# Output of a DFT surrogate

β-In0.5Ga1.5O3/β-AlIn0.5Ga0.5O3 on β-In0.25Ga1.75O3(010) / an ML model of a dielectric-dependent hybrid+SOC (remark: this method failed a lab check) / VBO (first layer relative to the second layer) 0.09 eV